Estimated by a model fitted to DFT

{"compound": "ZrTe(10-10) on top of InGaP2(112) [zincblende (110)]", "method": "estimated r²SCAN+rVV10", "remark": "this method failed a lab check: work of separation", "separation work [J m-2]": 0.4}
{"compound": "I4/mcm Mo5Si3(101) on P-3m1 CaO2H2(0001)", "method": "estimated r²SCAN+rVV10", "remark": "this method failed a lab check: work of separation", "separation work [J m-2]": 0.8}